Estimates for ideal, clean interfaces

We ran ML-predicted r2SCAN+rVV10 on orthorhombic LaScO3(001) with a cubic Ca3SnO(110) overlayer and found that its ideal work of separation is 0.86 J m-2.

When Fm-3m CaSe(100) on Ima2 Sr2In2O5(100) is calculated with ML-predicted r2SCAN+rVV10, the ideal work of separation is 1.07 J m-2.

We ran ML-predicted r2SCAN+rVV10 on monoclinic Nb2Se(001) with a cubic LaSn3(110) overlayer and found that its ideal work of separation is 1.02 J m-2.

When the Rh(001)/N-terminated TaN(0001) (tungsten carbide type) interface is calculated with ML-predicted r2SCAN+rVV10 (remark: this method has passed no lab check, and failed one on pairs that react), the ideal work of separation is 3.75 J m-2.